These calculated values have been blurred a little, so none is exact.

Based on approximate r2SCAN (Ansatz, relaxing), the ΔE_seg per defect for a (11-23) grain boundary in Ru, second form, with S in hole 1 is estimated at -3.00 eV.
Property: ΔE_seg per defect; system: the W Σ9(114) grain boundary with B at interstitial site 1 (2× supercell); approximate r2SCAN (Ansatz, relaxing) value: about -4.22 eV.
The approximate r2SCAN (VASP, on a learned potential's structure, cutoff ev: 450, mesh ang: 32, semicore: True) data give the ΔE_seg per defect for a Σ5(310) grain boundary in molybdenum with carbon segregated to interstitial site 1 as about -2.7 eV.
Going by approximate LDA (VASP, on a learned potential's structure, mesh ang: 32), the ΔE_seg per defect for the Ru(10-11) GB with S_Ru at the expanded site should be about -0.70 eV.
We report the approximate r2SCAN ΔE_seg per defect for a Σ5(310) grain boundary in Mo with its tight atom taken out, in a 2-fold cell as -1.4 eV.
The value we adopt for the approximate r2SCAN (VASP, on a learned potential's structure, coarse mesh) ΔE_seg per defect of a Σ19(116) Ir grain boundary in its second form containing a compressed-site monovacancy is about -1.53 eV.
Evaluating the ΔE_seg per defect for a Σ5(310) grain boundary in Cu with S in hole 1 and O in hole 2 with approximate r2SCAN (VASP, on a learned potential's structure, coarse mesh) gives -1.4 eV.
